Approximate values from a learned model for known or invented materials (not first-principles results)

We ran ML-r2SCAN+rVV10 on a Cu₃Au(111)/HfSiO₄(101) stack (remark: this method failed a lab check) and found that its work of separation is 1.07 J/m2.
When a Cr(110)/Ta-terminated Ta₂B(001) stack is calculated with ML-r2SCAN+rVV10 (remark: this method failed a lab check), the work of separation is 4.64 J/m2.
When a Na(110)/Ta₂O₅(100) stack is calculated with ML-r2SCAN+rVV10 (remark: this method failed a lab check), the work of separation is 0.94 J/m2.
We ran ML-r2SCAN+rVV10 on an Au(001)/CoSi(110) stack (remark: this method failed a lab check) and found that its work of separation is 2.51 J/m2.
When a CuZn(110)/LiAlO₂(100) stack is calculated with ML-r2SCAN+rVV10 (remark: this method failed a lab check), the work of separation is 0.45 J/m2.
When a Pd(111)/Pd₂Si(112̄1) stack is calculated with ML-r2SCAN+rVV10 (remark: this method failed a lab check), the work of separation is 3.64 J/m2.
When a Pt(111)/KBr(001) stack is calculated with ML-r2SCAN+rVV10 (remark: this method failed a lab check), the work of separation is 0.56 J/m2.
We ran ML-r2SCAN+rVV10 on a TiN(001)/BaF₂(110) stack (remark: this method failed a lab check) and found that its work of separation is 0.59 J/m2.
We ran ML-r2SCAN+rVV10 on a Cr(110)/YB₆(111) stack (remark: this method failed a lab check) and found that its work of separation is 3.16 J/m2.
When an AgMg(110)/β-gallia-type Al₂O₃(100) stack is calculated with ML-r2SCAN+rVV10 (remark: this method failed a lab check), the work of separation is 0.47 J/m2.
We ran ML-r2SCAN+rVV10 on Pt(001) on PbF2(111) (fluorite structure) (remark: this method failed a lab check) and found that its work of separation is 0.84 J/m2.
When an Os(0001)/SrVO₃(110) stack is calculated with ML-r2SCAN+rVV10 (remark: this method failed a lab check), the work of separation is 1.55 J/m2.
We ran ML-r2SCAN+rVV10 on an Ag(001)/Ta-terminated Ta₂AlC(0001) stack (remark: this method failed a lab check) and found that its work of separation is 3.30 J/m2.
When a Mo(110)/Nb₂C(011̄1) stack is calculated with ML-r2SCAN+rVV10 (remark: this method failed a lab check), the work of separation is 4.53 J/m2.
When Nb(110) on Sc2Si2O7(110) (thortveitite structure) is calculated with ML-r2SCAN+rVV10 (remark: this method failed a lab check), the work of separation is 1.53 J/m2.
When a Ca(001)/Ti-terminated TiB₂(0001) stack is calculated with ML-r2SCAN+rVV10 (remark: this method failed a lab check), the work of separation is 2.00 J/m2.